Values estimated by a neural network for possibly hypothetical materials (not first-principles results):

We ran ML-DFT-r2SCAN on YHfCN (space group R3m, #160) and found that its net magnetic moment μ is 0.00 μB/atom.